Machine-learning estimates, not calculations

Compound  Space group  Case  Theory  Binding energy of the complex for (Al_Zr-Ta_Zr)′ from Al_Zr′ + Ta_Zr× (positive = bound) [eV]
monoclinic ZrO2  P21/c  Al on Zr's site next to Ta on Zr's site  surrogate hybrid DFT (HSE06)  0.09